Output of a DFT surrogate for materials that may not exist (not calculations).

AlAs(110)/ZnIn2Se4(100) junction by ML-r2SCAN+rVV10 (remark: this method failed a lab check) → work of separation 0.59 J/m²
ordered CdTe0.25Se0.75 in R3m, no. 160 by ML-GW (G₀W₀@r2SCAN) → estimated band gap 1.07 eV